ML estimates for real and hypothetical materials (not simulated directly)

ML-r2SCAN meta-GGA run on crystalline Ru₃Hf on top of Al₂O₃, interfacial oxygen 4.5 nm⁻² (remark: a learned potential made the glass; this method failed a lab check) finished: effective work function of the metal on the dielectric = 4.6 eV
ML-r2SCAN+rVV10 run on tetragonal InGaAs₂(001) [zincblende (100)] covered by tetragonal Cu₂CdSiTe₄(001) (remark: this method failed a lab check) finished: work of separation = 1.0 J/m^2
ML-r2SCAN meta-GGA run on SnZn₇La₂ in P4̄m2 finished: formation energy = -0.4 eV/atom
ML-r2SCAN+rVV10 with HSE06 band edges run on cubic InAs(110)/apatite Ca₅P₃O₁₂F(112̄0) heterointerface finished: hole barrier from the film into the substrate = 3.2 eV
ML-r2SCAN+rVV10 run on La₃AlCuAs₄Pt₄ (112) surface in Pnma finished: electron work function = 3.9 eV
ML-r2SCAN on a learned potential's paths run on Sm₄Na₅Si₄O₁₆F in I4̄, V_F migration, ion charge: -1, path: the easiest finished: migration energy barrier = 1.1 eV
ML-r2SCAN meta-GGA run on NbLa₂CsS₆ in C2/m finished: effective mass of electrons = 1.5 m₀
ML-r2SCAN+rVV10 run on I4/mcm Hf2Si(001) on Cmc21 Cs2S3(110) (remark: this method failed a lab check) finished: work of separation = 2.2 J/m^2
ML-r2SCAN with HSE06 band edges run on Zn₃Mg₂SeS₄ in I4̄m2, Mg_Zn center, growth conditions most conducive to defect formation (remark: further charges may be stable) finished: ΔHf (EF = E_VBM + Eg/2) = 0.0 eV
ML-r2SCAN meta-GGA run on IrMoAl₂ (110) surface in P4₂/mmc finished: surface energy = 2.3 J/m^2
ML-r2SCAN+rVV10 with HSE06 band edges run on orthorhombic CaBr₂(110)/GeBi₂Te₄(0001) [R3̄m] heterointerface finished: hole barrier from the film into the substrate = -2.8 eV
ML-r2SCAN+U run on VCl₄ (101) surface in I4₁/a finished: ionization energy = 7.6 eV
ML-r2SCAN+rVV10 with HSE06 band edges run on Pm-3m HoRh(110) on R-3m Al4C3(0001) (remark: this method failed a lab check; 4f levels left out) finished: electron barrier height = 0.7 eV
ML-r2SCAN+rVV10 with HSE06 band edges run on R-3c AlF3(11-20) on R3m GeTe(11-20) finished: hole barrier from the film into the substrate = -7.2 eV
ML-r2SCAN with hybrid band edges run on Dy₀.₈Ti₀.₂Te₁.₁₆N₀.₂₉ on top of 3C-SiC (remark: a learned potential made the glass; this method failed a lab check; 4f levels left out) finished: electron barrier height = 1.4 eV
ML-HSE06 hybrid DFT run on K2SiP2 in Ibam finished: predicted energy gap = 2.1 eV
an ML model of a learned potential run on non-crystalline SiO2–TiO2 (87 mol% SiO2, 13 mol% TiO2) finished: volumetric mass density = 2.3 g/cm3
ML-r2SCAN meta-GGA run on Ga₂Sc₂Ho₂Ca₄O₁₃ in P4̄m2, temperature: 300 finished: direction-averaged phonon thermal conductivity of the isotopically pure crystal at room temperature from the Boltzmann transport equation with r2SCAN = 3 W m⁻¹ K⁻¹
ML-HSE06 hybrid DFT run on Si–Sr–O–N glass (24.7 at.% Si, 15.1 at.% Sr, 51.8 at.% O and 8.4 at.% N) (remark: a learned potential made the glass) finished: predicted gap with tail states = 4.5 eV
ML-HSE06 hybrid DFT run on Si–Sc–O–N glass (22.8 at.% Si, 13.4 at.% Sc, 60 at.% O and 3.8 at.% N) (remark: a learned potential made the glass) finished: predicted gap with tail states = 4.9 eV
ML-r2SCAN meta-GGA run on Au2Ga3Al in P4/mmm finished: Drude plasma energy ħΩ_p = 7.7 eV
ML-r2SCAN meta-GGA run on Ta4Ni4B3 in P-6m2, (10-10) surface finished: electron work function = 4.6 eV
ML-HSE06+SOC run on In₀.₁₂₅Ga₀.₈₇₅As₀.₀₆₂₅Sb₀.₉₃₇₅/InP₀.₁₂₅As₀.₈₇₅ heterojunction grown on InAs₀.₆₂₅Sb₀.₃₇₅(001) (remark: this method failed a lab check) finished: electron barrier from the first layer into the second layer = -0.6 eV
ML-HSE06 hybrid DFT run on CdMgO₂ in P3m1, Cr_Cd center (remark: further charges may be stable) finished: ε(1+/0) − Ev = 2.2 eV